Estimates, from a fitted model

For each compound: ML-estimated C12 [GPa]; ML-estimated ΔH_f [eV/atom]; ML-estimated compression modulus [GPa]
Er0.04Yb0.96: 14.3 -0.04 17.5
Al1 Co1 Sc1: 67 -0.52 106
Pt0.1Ti0.9C: 140 -0.89 250
Ti0.9Ag0.1B1.97: 83 -0.93 226
P1 W3: 227 -0.21 303
In0.4Bi0.6: 31.8 -0.06 37.2
H3 Ho1 S3: 25.4 -0.97 37.5
K2PdBr0.24Cl3.76: 5.9 -1.63 14.6
Ga5AgS8: 32.4 -0.85 48.5
Cu0.97Au0.03 [Fm-3m, #225]: 123 -0.01 143
Cl6 K1 Sb1: 7.4 -1.24 9.8
germanous oxide (GeO): 45.5 -1.41 39.6
Li0.85Cs0.15Cl: 16.8 -2.16 25.4
Zn2Si [Fm-3m]: 49.0 -0.05 77
Sc3Si6N11: 138 -1.53 194
Ce1 Ru1 Sn5: 47.9 -0.46 77